These calculated values have been blurred a little, so none is exact.

In the case of lead occupying the silicon site at the interface of GaP grown on (001)-oriented silicon (1.69×10¹⁴ per cm²), the segregation energy relative to bulk silicon from approximate HSE06 hybrid DFT is about -0.01 eV.
System: manganese sitting on aluminum or gallium sites where the AlAs layer meets the underlying GaAs(001) (1.56×10¹⁴ per cm²); functional: approximate r2SCAN meta-GGA; bulk-to-interface segregation energy ΔE_seg (GaAs bulk reference): about 0.06 eV.
Modelling interstitial fluorine at the interface of GaP grown on (001)-oriented silicon (0.84×10¹⁴ per cm²) with approximate r2SCAN meta-GGA, one finds that the bulk-to-interface segregation energy ΔE_seg (GaP bulk reference) is -0.20 eV.
At the approximate r2SCAN meta-GGA level, the bulk-to-interface segregation energy ΔE_seg (Al0.25Ga0.75As bulk reference) for Be in place of Al or Ga at the interface of Al0.25Ga0.75As on GaAs(001) (0.78×10¹⁴ per cm²) is about -0.07 eV.
Approximate r2SCAN meta-GGA bulk-to-interface segregation energy ΔE_seg (Si0.5Ge0.5 bulk reference) for In_Ge or In_Si at the Si0.5Ge0.5/Si(110) interface (0.6×10¹⁴ per cm²) (remark: the alloy is an ordered stand-in): about 0.03 eV.
Approximate HSE06 hybrid DFT puts the bulk-to-interface segregation energy ΔE_seg (In0.5Ga0.5P bulk reference) for germanium sitting on gallium or indium sites where the In0.5Ga0.5P layer meets the underlying GaAs(001) (1.56×10¹⁴ per cm²) at -0.12 eV.
For a system consisting of oxygen sitting on arsenic or phosphorus sites where the In0.5Al0.5As layer meets the underlying InP(001) (1.43×10¹⁴ per cm²), the approximate HSE06 hybrid DFT bulk-to-interface segregation energy ΔE_seg (In0.5Al0.5As bulk reference) is about 0.51 eV.
The bulk-to-interface segregation energy ΔE_seg (GaAs bulk reference) that approximate r2SCAN meta-GGA assigns to substitutional S on the As site at the Al0.25Ga0.75As/GaAs(001) interface (0.78×10¹⁴ per cm²) is -0.1 eV.
With approximate r2SCAN meta-GGA, the bulk-to-interface segregation energy ΔE_seg (Si0.5Ge0.5 bulk reference) for Zn_Ge or Zn_Si at the Si0.5Ge0.5/Si(001) interface (0.84×10¹⁴ per cm²) (remark: the alloy is an ordered stand-in) is 0.10 eV.
The approximate r2SCAN meta-GGA number for the bulk-to-interface segregation energy ΔE_seg (Si0.75Ge0.25 bulk reference) of Se_Ge or Se_Si at the Si0.75Ge0.25/Si(001) interface (0.84×10¹⁴ per cm²) (remark: the alloy is an ordered stand-in) is about 0.0 eV.
The approximate HSE06 hybrid DFT functional places the bulk-to-interface segregation energy ΔE_seg (Al0.25Ga0.75N bulk reference) for substitutional P on the N site at the Al0.25Ga0.75N/GaN(0001) interface (2.85×10¹⁴ per cm²) at about -0.35 eV.
Note that the approximate r2SCAN meta-GGA bulk-to-interface segregation energy ΔE_seg (GaN bulk reference) for Sb in place of N at the interface of AlN on GaN(0001) (2.85×10¹⁴ per cm²) is -0.1 eV.
Checked the approximate r2SCAN meta-GGA bulk-to-interface segregation energy ΔE_seg (GaAs bulk reference) for the Al0.25Ga0.75As/GaAs(001) heterojunction with an interfacial H interstitial (0.78×10¹⁴ per cm²) and got about 0.0 eV.
